Crystal  Method  Remark  per-atom formation energy [eV per atom]
a-Si-Ta-O-N (cation ratio Si:Ta = 78:22, N/(N+O) = 0.37)  ML-DFT (r2SCAN)  a learned potential made the glass  -2.11
a-Si-Y-Al-O-N (cation ratio Si:Y:Al = 55:39:6, N/(N+O) = 0.31)  ML-DFT (r2SCAN)  a learned potential made the glass  -2.66
a-Ga–Ge–S (6 at.% Ga, 11 at.% Ge and 83 at.% S)  ML-r²SCAN+D3  a learned potential made the glass  -0.12
amorphous Ge24S76  ML-r²SCAN+D3  a learned potential made the glass  -0.18
a-Si₀.₃₆Sr₀.₃₃Al₀.₃₁Ox  ML-DFT (r2SCAN)  a learned potential made the glass  -3.16
amorphous Ta56Si26Y11Mg7 oxide  ML-DFT (r2SCAN)  a learned potential made the glass  -3.03
a-SiAlLaOx (Si:Al:La = 85:9:6)  ML-DFT (r2SCAN)  a learned potential made the glass  -2.98
a-Ga–Sb–Te (17 at.% Ga, 8 at.% Sb and 75 at.% Te)  ML-r²SCAN+D3  a learned potential made the glass  -0.07